Output of a DFT surrogate (not simulated directly)

Q: What does ML-DFT (r2SCAN) give for MgRh2F9 [P321]?
A: The K<sub>0</sub> is 43.1 GPa.

Task: estimate the ML-r2SCAN+rVV10 result for SrTh<sub>6</sub>Cd<sub>3</sub>Pt<sub>8</sub> intermetallic [#121].
Answer: K<sub>0</sub> 106 GPa

Q: What does ML-r2SCAN+U give for BeMnO<sub>2</sub> (beryllium manganese oxide) [#21]?
A: The K<sub>0</sub> is 160 GPa.

Q: What does ML-DFT (r2SCAN) give for BaCaMg<sub>2</sub>Sn<sub>2</sub> intermetallic [#156]?
A: The K<sub>0</sub> is 36.3 GPa.

Q: What does ML-r2SCAN+U give for V4Ni3B3F29 [Cmmm]?
A: The K<sub>0</sub> is 46.4 GPa.

Task: estimate the ML-DFT (r2SCAN) result for Zr<sub>2</sub>Ni<sub>7</sub> intermetallic [#12].
Answer: K<sub>0</sub> 192 GPa

Task: estimate the ML-DFT (PBEsol) result for ZrTi<sub>4</sub>Te<sub>14</sub>Pb<sub>3</sub> [#70].
Answer: K<sub>0</sub> 36.0 GPa

Q: What does ML-DFT (r2SCAN) give for Th4Pt3AuCdBi [Pm]?
A: The K<sub>0</sub> is 106 GPa.

Task: estimate the ML-r2SCAN+U result for Ni<sub>3</sub>SiO<sub>5</sub> [#162].
Answer: K<sub>0</sub> 209 GPa

Q: What does ML-DFT (r2SCAN) give for Sc7Al4RhO4 [P4/mmm]?
A: The K<sub>0</sub> is 124 GPa.

Task: estimate the ML-r2SCAN+rVV10 result for CsNa3TlBiCl9 [Pc].
Answer: K<sub>0</sub> 20.6 GPa

Task: estimate the ML-DFT (r2SCAN) result for Y4MgPt [F-43m].
Answer: K<sub>0</sub> 56 GPa

Q: What does ML-DFT (r2SCAN) give for Na<sub>16</sub>H<sub>8</sub>OsO<sub>32</sub>P<sub>7</sub> [#1]?
A: The K<sub>0</sub> is 46.5 GPa.

Task: estimate the ML-r2SCAN+rVV10 result for Cu<sub>2</sub>CoTiS<sub>4</sub> (copper cobalt titanium sulfide) [#121].
Answer: K<sub>0</sub> 85 GPa

Q: What does ML-DFT (r2SCAN) give for Gd7HfGa16Ir8 [Immm]?
A: The K<sub>0</sub> is 123 GPa.

Q: What does ML-DFT (r2SCAN) give for RbNi<sub>2</sub>Se<sub>2</sub> (rubidium nickel selenide) [#139]?
A: The K<sub>0</sub> is 43.2 GPa.